Estimated by a model fitted to DFT

Crystal & Functional & Remark & Work of separation W$_{sep}$ [J/m2] \\
\hline
rhombohedral Ni$_{3}$Se$_{2}$(10$\bar{1}$1) deposited on cubic TiC(100) & ML-predicted r2SCAN+rVV10 & - & 1.6 \\
CsCl-type SmRh(110) deposited on orthorhombic FeSe$_{2}$(001) & ML-predicted r2SCAN+rVV10 & this method failed a lab check: work of separation & 2.2 \\
fcc Au(111) deposited on bcc K(110) & ML-predicted r2SCAN+rVV10 & - & 1.3 \\
fcc Pt(111) deposited on hexagonal Ni$_{3}$N(11$\bar{2}$1) & ML-predicted r2SCAN+rVV10 & - & 3.8 \\